Estimated by a model fitted to DFT

Calculations on a germanium-on-aluminum substitution paired with interstitial nickel (Ge_Al–Niᵢ) in corundum (alumina) with ML-predicted HSE06 (remark: shallow levels aren't counted) yield a transition level ε(−/3−) measured from the VBM of 7.46 eV.
Calculations on substitutional manganese paired with interstitial beryllium (Mn_Ge–Beᵢ) in germanium with ML-HSE06 yield an Eb (energy released on pairing) for Mn_Ge× + Beᵢ• -> (Mn_Ge-Beᵢ)• of 1.22 eV.
With ML-estimated HSE06, we obtain for W on Hf's site next to interstitial Be in monoclinic HfO2 [P21/c] (remark: shallow levels aren't counted) a transition level ε(4+/3+) measured from the VBM of 2.35 eV.
With ML-r2SCAN, we obtain for Taᵢ diffusion in HZO [Pc] (ordered ferroelectric, q = 0) a migration barrier of 1.92 eV.
Calculations on a silver-on-zinc substitution paired with interstitial beryllium (Ag_Zn–Beᵢ) in zinc-blende ZnS with ML-estimated HSE06 yield an Eb (energy released on pairing) for Ag_Zn′ + Beᵢ× -> (Ag_Zn-Beᵢ)′ of 0.41 eV.
With surrogate HSE06, we obtain for a hafnium-on-gallium substitution paired with a silicon-on-gallium substitution (Hf_Ga–Si_Ga) in β-gallium oxide an Eb (energy released on pairing) for Hf_Ga• + Si_Ga• -> (Hf_Ga-Si_Ga)•• of -0.28 eV.
Calculations on I migration by the vacancy mechanism in C [Fd-3m] (diamond-cubic, on C's site, paired with a vacancy of C, charge +1) with estimated HSE06 yield a migration barrier of 10.37 eV.
Calculations on an yttrium-on-silicon substitution paired with an yttrium-on-silicon substitution (Y_Si–Y_Si) in β-silicon nitride with surrogate HSE06 (remark: shallow levels aren't counted) yield a transition level ε(+/0) measured from the VBM of 0.34 eV.
With estimated HSE06, we obtain for Ca on In's site next to N on O's site in bixbyite In2O3 [Ia-3] an Eb (energy released on pairing) for Ca_In′ + N_O••• -> (Ca_In-N_O)•• of 1.87 eV.
Calculations on a germanium-on-gallium substitution paired with interstitial manganese (Ge_Ga–Mnᵢ) in gallium antimonide with ML-predicted HSE06 yield an Eb (energy released on pairing) for Ge_Ga• + Mnᵢ• -> (Ge_Ga-Mnᵢ)•• of -0.15 eV.
Calculations on a cadmium-on-boron substitution paired with a niobium-on-boron substitution (Cd_B–Nb_B) in h-boron nitride with ML-estimated HSE06 yield an Eb (energy released on pairing) for neutral pair from neutral constituents of 2.64 eV.
With ML-predicted HSE06, we obtain for a missing arsenic atom paired with interstitial fluorine (v_As–Fᵢ) in gallium arsenide an Eb (energy released on pairing) for v_As′ + Fᵢ′ -> (v_As-Fᵢ)′′ of 0.83 eV.
Calculations on an yttrium-on-zinc substitution paired with interstitial hydrogen (Y_Zn–Hᵢ) in zinc oxide with surrogate HSE06 yield an Eb (energy released on pairing) for Y_Zn• + Hᵢ• -> (Y_Zn-Hᵢ)•• of -0.4 eV.
With estimated HSE06, we obtain for a phosphorus-on-zirconium substitution paired with an antimony-on-zirconium substitution (P_Zr–Sb_Zr) in monoclinic zirconia [P2₁/c] (remark: shallow levels aren't counted) a transition level ε(2+/0) measured from the VBM of 3.38 eV.
Calculations on a sulfur-on-oxygen substitution paired with the oxygen self-interstitial (S_O–Oᵢ) in rhombohedral lanthanum aluminate with estimated HSE06 yield an Eb (energy released on pairing) for S_O× + Oᵢ× -> (S_O-Oᵢ)× of 0.43 eV.
Calculations on vacancy-mediated hydrogen diffusion on the carbon sublattice in silicon carbide [P6₃mc] (4H, q = -1) with ML-predicted HSE06 yield a migration barrier of 2.84 eV.
Calculations on Ca on Ga's site next to Na on Ga's site in wurtzite GaN [P63mc] with surrogate HSE06 yield an Eb (energy released on pairing) for neutral pair from neutral constituents of 0.93 eV.
Calculations on C on W's site next to P on S's site in 2H-WS2 [P63/mmc] with estimated HSE06 (remark: shallow levels aren't counted) yield a transition level ε(−/2−) measured down from the CBM of 0.3 eV.
Calculations on Cd on Si's site next to a vacancy of O in alpha-quartz SiO2 [P3221] with ML-estimated HSE06 yield an Eb (energy released on pairing) for EF at midgap of 2.65 eV.
Calculations on a germanium-on-molybdenum substitution paired with interstitial fluorine (Ge_Mo–Fᵢ) in 2H-molybdenum disulfide with surrogate HSE06 yield an Eb (energy released on pairing) for neutral pair from neutral constituents of 0.21 eV.
Calculations on Mg on La's site next to S on O's site in hexagonal La2O3 [P-3m1] with estimated HSE06 yield an Eb (energy released on pairing) for Mg_La′ + S_O× -> (Mg_La-S_O)′ of 0.8 eV.
With ML-HSE06, we obtain for a beryllium-on-indium substitution paired with a calcium-on-indium substitution (Be_In–Ca_In) in CuAu-I ordered InGaAs₂ [P-4m2] (an ordered alloy) an Eb (energy released on pairing) for Be_In′ + Ca_In′ + 2 h⁺ -> (Be_In-Ca_In)× of 0.1 eV.
Calculations on vacancy-mediated sodium diffusion on the tungsten sublattice in tungsten with ML-estimated r2SCAN yield a migration barrier of 1.94 eV.
With ML-HSE06, we obtain for a scandium-on-hafnium substitution paired with a strontium-on-silicon substitution (Sc_Hf–Sr_Si) in hafnon (hafnium silicate) (remark: shallow levels aren't counted) a transition level ε(0/−) measured from the VBM of 1.33 eV.
With ML-HSE06, we obtain for Sn on Al's site next to Zr on Al's site in wurtzite AlN [P63mc] an Eb (energy released on pairing) for Sn_Al′ + Zr_Al• -> (Sn_Al-Zr_Al)× of 1.19 eV.
With ML-predicted HSE06, we obtain for a titanium-on-tungsten substitution paired with interstitial fluorine (Ti_W–Fᵢ) in 2H-tungsten diselenide an Eb (energy released on pairing) for Ti_W′ + Fᵢ′ -> (Ti_W-Fᵢ)′′ of -0.17 eV.
Calculations on a phosphorus-on-tin substitution paired with interstitial chlorine (P_Sn–Clᵢ) in alpha-tin monoxide [P4/nmm] with ML-predicted HSE06 yield an Eb (energy released on pairing) for EF at midgap of 0.8 eV.
Calculations on a gallium-on-silicon substitution paired with interstitial nitrogen (Ga_Si–Nᵢ) in zinc-blende SiGe (an ordered alloy) with surrogate HSE06 yield an Eb (energy released on pairing) for Ga_Si′ + Nᵢ′ -> (Ga_Si-Nᵢ)′′ of -0.37 eV.
Calculations on interstitial cobalt paired with interstitial chromium (Coᵢ–Crᵢ) in silicon with surrogate HSE06 yield an Eb (energy released on pairing) for Coᵢ× + Crᵢ• -> (Coᵢ-Crᵢ)• of 0.58 eV.
Calculations on I on O's site next to a vacancy of O in ZrSiO4 [I41/amd] with estimated HSE06 yield an Eb (energy released on pairing) for I_O′ + v_O× -> (I_O-v_O)′ of 1.57 eV.
Calculations on vacancy-mediated nickel diffusion on the zinc sublattice in zinc selenide (q = -2) with estimated r2SCAN yield a migration barrier of 1.4 eV.
With ML-estimated HSE06, we obtain for a phosphorus-on-boron substitution paired with interstitial nitrogen (P_B–Nᵢ) in cubic boron arsenide [F-43m] (remark: shallow levels aren't counted) a transition level ε(0/−) measured from the VBM of 1.67 eV.